Surrogate-model predictions

When Pm-3m CoAl(100) on P42/mnm SnO2(101) is calculated with ML-predicted r2SCAN+rVV10 (remark: this method failed a lab check: work of separation), the work of separation is 3.4 J/m².
We ran ML-predicted r2SCAN+rVV10 on I4/mcm Co2B(211) on Pm-3m ErMg(100) and found that its work of separation is 3.7 J/m².